Surrogate-model predictions

Crystal, Functional, Remark, Work of separation [J/m²]
β-Ta₂N(112̄1̄)/cubic TmAu(100) junction, estimated r2SCAN+rVV10, -, 3.23
cubic YP(100)/trigonal La₂O₂S(011̄1) junction, estimated r2SCAN+rVV10, this method failed a lab check: work of separation, 1.19
marcasite-type CuSe₂(101)/trigonal MgCl₂(0001) junction, estimated r2SCAN+rVV10, this method failed a lab check: work of separation, 0.17
tetragonal MnGa(001)/tetragonal Pr₂O₂Te(101) junction, estimated r2SCAN+rVV10, this method failed a lab check: work of separation, 1.18